1. F-43m LiZnP(110) on F-43m ZnS(100), fit 2: ML-r2SCAN+rVV10 (remark: this method failed a lab check) work of separation 0.92 J/m²
2. tetragonal C6 Ir1 Li3 N6 (I4mm, tetragonal): ML-r2SCAN estimated band gap 5.03 eV
3. ZrNF (R-3m), (0001) surface: ML-r2SCAN+rVV10 ionization potential 6.05 eV
4. Cmcm ZrSi$_2$(001)/P4$_2$/mnm TiO$_2$(110) Schottky contact: ML-r2SCAN+rVV10 with HSE06 band edges (remark: this method failed a lab check) electron barrier 0.39 eV
5. amorphous Sc$_{0.8}$Al$_{0.2}$O$_{1.5}$/1L-MoS$_2$ insulator-semiconductor interface: ML-r2SCAN with hybrid band edges (remark: a learned potential made the glass; this method failed a lab check) electron barrier 2.79 eV
6. monoclinic Bi1 Li1 O6 Se1 Zn1 (P2$_1$/c, monoclinic): ML-PBEsol estimated band gap 2.93 eV
7. monoclinic Ag1 Au2 In1 O6 V2 (31-2) (C2/m, monoclinic): ML-r2SCAN ionization potential 4.93 eV
8. 1L-MoS$_2$ contacted by ZrSiTe: ML-r2SCAN+rVV10 unrelaxed work of separation 0.29 J/m²